Surrogate-model predictions for known or invented materials:

When orthorhombic CoO₂ (Pnma, orthorhombic) is calculated with ML-r2SCAN+U+rVV10, the isochoric specific heat at 298 K is 0.536 J/(g K). When orthorhombic ThNb₁₂ (Imm2, orthorhombic) is calculated with ML-r²SCAN, the lowest plasmon is 11.8 eV.